Rough figures, taken from calculations and perturbed at random

cubic GaAs, copper–beryllium defect pair (Cu_Ga–Be_Ga)
functional: approximate HSE06
(2−/−) defect level below the bottom of the conduction band: 1.11 eV

ZrHfO₄ in Pc, strontium–aluminum defect pair (Sr_Hf–Al_Hf), ordered alloy structure
functional: approximate HSE06
remark: the host may rearrange around Al_Hf–Sr_Hf(0); the host may rearrange around Al_Hf–Sr_Hf(-1)
(−/0) defect level above the top of the valence band: 0.81 eV

hafnon (HfSiO₄), vacancy–nitrogen defect pair (V_O–N_O)
functional: approximate HSE06
binding energy of the complex (N_O⁻ + V_O²⁺ ⇌ (N_O-V_O)⁺, energy released on pairing): 1.62 eV

wurtzite GaN in P63mc, B on Ga's site next to Li on Ga's site
functional: approximate HSE06
(−/0) defect level above the top of the valence band: 1.03 eV

zinc-blende InP in F-43m, tin–vacancy pair moving on the indium sublattice, 2- charge state
functional: approximate HSE06
migration barrier in all three dimensions: 2.15 eV

fcc Rh in Fm-3m, platinum–vacancy pair moving on the rhodium sublattice
functional: approximate r2SCAN
migration barrier in all three dimensions: 2.1 eV

C-type Y₂O₃, calcium dopant on an yttrium site (Ca_Y)
functional: approximate HSE06
(−/0) defect level above the top of the valence band: 0.54 eV

diamond (C), boron–aluminum defect pair (B_C–Al_C)
functional: approximate HSE06
binding energy of the complex (neutral defects, energy released on pairing): 2.38 eV

2H-MoS₂ in P6₃/mmc, hydrogen–titanium defect pair (Hᵢ–Ti_Mo)
functional: approximate HSE06
binding energy of the complex (Ti_Mo⁻ + Hᵢ⁺ ⇌ (Ti_Mo-Hᵢ)⁰, energy released on pairing): 1.02 eV

4H-SiC, vacancy–phosphorus defect pair (V_Si–P_Si)
functional: approximate HSE06
remark: P_Si–v_Si can rearrange into a lower defect
(3−/2−) defect level above the top of the valence band: 3.11 eV

HfO2 in Pca21, C on O's site next to N on O's site
functional: approximate HSE06
binding energy of the complex (C_O⁰ + N_O⁻ ⇌ (C_O-N_O)⁻, energy released on pairing): 0.89 eV

2H-WSe2 in P63/mmc, N on Se's site next to P on Se's site
functional: approximate HSE06
remark: N_Se–P_Se(-2) has its parts in two layers
(2−/−) defect level above the top of the valence band: 0.54 eV

diamond cubic Si in Fd-3m, oxygen–platinum defect pair (Oᵢ–Pt_Si)
functional: approximate HSE06
binding energy of the complex (Pt_Si⁰ + Oᵢ⁰ ⇌ (Pt_Si-Oᵢ)⁰, energy released on pairing): 0.78 eV

wurtzite AlN in P6₃mc, hafnium–vacancy pair moving on the aluminum sublattice, 2- charge state
functional: approximate HSE06
migration barrier in all three dimensions: 2.65 eV

monoclinic ZrO₂ in P2₁/c, gallium–carbon defect pair (Ga_Zr–C_O)
functional: approximate HSE06
(3−/+) defect level above the top of the valence band: 3.47 eV

Al2O3 in C2/m, Hf migration by the interstitial mechanism, θ-phase, charge +4
functional: approximate HSE06
remark: The lowest form distorts the whole of the smaller supercell, so paths through it had only the larger one's lighter search; In r2SCAN a form with the displaced host atom further from the guest, or the host further rearranged, lies up to 0.3 eV below the lowest compact form
ΔEm ([0 1 0] direction): 1.93 eV